The following values are all machine-learning estimates of the named functional's results, rather than calculations or measurements. Some random noise has been added.

Within the surrogate hybrid DFT (HSE06) approximation, the total binding energy (energy released on assembling the neutral cluster from isolated neutral defects) for a vacancy decorated with two Zn and two Al on adjacent substitutional sites in Si takes the value about 5.3 eV.
Question: For an interstitial fluorine atom neighboring an interstitial nitrogen atom (F_i–N_i) in diamond-cubic germanium (Fd-3m, cubic), what is the binding energy Eb (energy released on pairing) for neutral defects in surrogate hybrid DFT (HSE06)? Answer: about 1.78 eV.
The predicted binding energy of the added interstitial for interstitial tungsten added to a vacant site bordered by one Al in substitutional positions in α-germanium (remark: all defects neutral), using surrogate hybrid DFT (HSE06), is about 2.6 eV.
With exchange and correlation described by surrogate hybrid DFT (HSE06), the attachment energy (one extra neutral interstitial joining a neutral cluster, positive if bound) for one chromium atom in an interstitial position bound to a monovacancy with three S substituted in its first shell in Ge (germanium) is 2.2 eV.
Surrogate hybrid DFT (HSE06) predicts the interstitial binding energy (relative to the existing neutral cluster and a distant neutral interstitial, positive if bound) for a cluster of one Be substituted next to a vacancy in Si after capturing an interstitial platinum atom to be 4.8 eV.
Modelling substitutional Sb neighboring a Mn interstitial defect in Si with surrogate hybrid DFT (HSE06), one finds that the association energy (neutral defects, positive = bound) is 0.1 eV.
If you need the E<sub>bind</sub> (> 0 is attractive) for neutral defects for the S–Pt complex (S<sub>Si</sub>–Pt<sub>Si</sub>) in diamond cubic Si, surrogate hybrid DFT (HSE06) gives about 2.0 eV.
For the overall cluster binding energy (all species neutral, positive when more stable than the fully separated parts) of a vacancy with one In and one Be on neighbouring lattice sites in diamond-cubic Ge (Fd-3m, no. 227), surrogate hybrid DFT (HSE06) yields 1.8 eV.
This section concerns a pair made of a substitutional La impurity and a Ni interstitial in Si, whose binding energy (positive if they attract) (between neutral defects) in surrogate hybrid DFT (HSE06) is about 1.9 eV.
The pairing energy (positive means attraction) for neutral pair from neutral constituents for the Br-Zr pair (Br_{Si}–Zr_{Si}) in zincblende Si0.5Ge0.5 (F-43m, modeled as an ordered alloy), according to surrogate hybrid DFT (HSE06), is 1.22 eV.
For the interstitial trapping energy for a single hafnium interstitial held at a dopant-vacancy complex of composition SeV in diamond cubic Si (Fd-3m) (remark: all defects neutral), the surrogate hybrid DFT (HSE06) value is about 3.3 eV.
Here the binding energy (positive if they attract) (between neutral defects) for bismuth at a substitutional site next to tellurium at a substitutional site (Bi(Si)–Te(Si)) in diamond cubic silicon is given by surrogate hybrid DFT (HSE06) as about 0.0 eV.
